C8H16 (P21/c), interstitial H; ML-DD-RSH-CAM (remark: further charges may be stable); (0/+) defect level above the top of the valence band 5.50 eV
TmGe₃N₅ (P2₁2₁2₁), N_{Ge}; ML-r2SCAN with HSE06 band edges (remark: further charges may be stable; 4f levels left out); (0/+) defect level above the top of the valence band 2.03 eV